Throughout this document, values are a machine-learned model's estimates of what the named functional would produce, not calculations or measurements. Some random noise has been added.

Based on ML-estimated r2SCAN, the relaxed interfacial work of separation for the Al₃Sc(111)/MgF₂(110) (rutile type) junction incorporating C impurities at 5.9e14 cm⁻² (remark: not checked against measurements) is estimated at 0.9 J/m2.
The value we adopt for the ML-estimated r2SCAN+rVV10 relaxed work of separation of the Fe(110)/Co-ended CoSi(111) (FeSi type) junction incorporating 10.6 atoms of N per square nanometre (remark: this method has passed no lab check, and failed one on pairs that react) is about 2.1 J/m2.
Applied to the Cu(111)/Sc-ended ScB₂(0001) (aluminium diboride type) junction incorporating a sheet density of 6.5e14 Ti atoms per cm² (remark: not checked against measurements), ML-estimated r2SCAN gives the work of separation after relaxation as 3.2 J/m2.
The ML-estimated r2SCAN value of the relaxed work of separation (impurity left on the energetically preferred surface) for Nb(110)/Si-ended La₂SiO₅(010) (X1 oxyorthosilicate type) with Cl impurities at 5.7e14 cm⁻² between film and substrate (remark: not checked against measurements) is 0.0 J/m2.
Property: work of separation after relaxation; system: LaB₆(111) (calcium hexaboride type) coated with Mg(0001), with 13.4 atoms/nm² of F at the boundary (remark: this method has passed no lab check, and failed one on pairs that react); ML-estimated r2SCAN+rVV10 value: 0.82 J/m2.
[ML-estimated r2SCAN+rVV10] The relaxed adhesion energy (work per area to split the interface, minimized over which surface keeps the impurity) for Au(111) bonded to Sr-ended SrHfO₃(101) (orthorhombic perovskite type) with 0.65 ML of H in between (remark: this method failed a lab check: a work of adhesion's change between two substrates) is 1.2 J/m2.
Based on ML-estimated r2SCAN, the relaxed separation energy per unit area for the Cu(111)/Pd₂Si(0001) (Fe2P type) interface after the addition of 9.7 O atoms per square nanometre (remark: not checked against measurements) is estimated at 1.59 J/m2.
Checked the ML-estimated r2SCAN+rVV10 work of adhesion (energy per area to part the interface into relaxed surfaces, leaving the impurity where the energy is lower) for the Ag(111)/B-ended VB₂(0001) (aluminium diboride type) interface with 11.1 atoms of B per square nanometre (remark: this method has passed no lab check, and failed one on pairs that react) and got 2.08 J/m2.
The ML-estimated r2SCAN relaxed film-substrate work of separation for PtCoO₂(01-12) (delafossite type) coated with CuPd(110), with 5.8 atoms/nm² of H at the boundary (remark: not checked against measurements) is 1.5 J/m2.
